Estimated by a model fitted to DFT

Within surrogate r2SCAN+rVV10, orthorhombic BaAg2(112)/tetragonal GeO2(110) (remark: this method failed a lab check: work of separation) is found to have a work of separation W_sep of 1.64 J m⁻².
Pmc21 ScAlN2(110) [wurtzite (10-10)] on P43212 ZnP2(001) was studied in surrogate r2SCAN+rVV10, where its work of separation W_sep equals 1.58 J m⁻².
Within surrogate r2SCAN+rVV10, orthorhombic Ag2SeO4(001)/orthorhombic LaYO3(110) is found to have a work of separation W_sep of 1.34 J m⁻².
Tl(0001)/corundum-structured In2O3(11−20) was studied in surrogate r2SCAN+rVV10 (remark: this method failed a lab check: a work of adhesion's change between two substrates), where its work of separation W_sep equals 0.79 J m⁻².